Machine-learning estimates, not calculations

At the ML-r2SCAN meta-GGA level, diffusion of interstitial vanadium in bulk 2H-tungsten(IV) sulfide (charge state +2) shows a migration barrier of 1.5 eV.
According to surrogate hybrid DFT (HSE06), the complex formed by a C-for-Si substitution and an interstitial vanadium atom in β-trisilicon tetranitride (remark: shallow levels aren't counted) has a (2-/3-) thermodynamic transition level above the valence band edge of 4.67 eV.
According to surrogate HSE06, I substituting for C next to a H interstitial in 4H-SiC has a binding energy (positive if they attract) (Fermi level at mid-gap) of 1.89 eV.
According to ML-estimated HSE06, the Ti interstitial, q = +4 in ZnSe [F-43m] (zinc-blende) has an energy barrier for diffusion (excluding formation) of 1.85 eV.
According to estimated r2SCAN, substitutional Ca on the Ga sublattice diffusing with a Ga vacancy with charge -4 in GaP [F-43m] (zinc-blende) has a migration barrier of 2.24 eV.
According to estimated HSE06, diffusing Ge interstitials carrying total charge +4 in bixbyite In2O3 has a migration barrier of 1.48 eV.
According to estimated HSE06, Ta on Ca's site next to interstitial Na in cubic CaF2 (remark: shallow levels aren't counted) has a transition level above valence band (+1/0) of 7.74 eV.
At the ML-HSE06 level, the Si_Ge-Sr_Ge pair in quartz-type GeO2 (remark: shallow levels aren't counted) shows a ε(0/-1) above the valence band maximum of 2.28 eV.